Estimated by a model fitted to DFT

With surrogate hybrid DFT (HSE06), we obtain for Sn hopping between interstitial positions in anatase titanium dioxide (q=+2) a migration barrier of 1.27 eV.